formula & space group & theory & remark & result \\
\hline
In$_{0.0625}$Al$_{0.8125}$Ga$_{0.125}$As/Ga$_{0.5625}$In$_{0.4375}$As heterojunction grown on GaAs(110) & - & ML-HSE06 + spin-orbit coupling & this method failed a lab check & conduction band offset E$_c$(second layer) − E$_c$(first layer) -0.45 eV \\
Ho9Mg2Sc3SeS19 & P-1 & ML-DFT-r2SCAN & - & hole effective mass m$_p$* 1.05 mₑ \\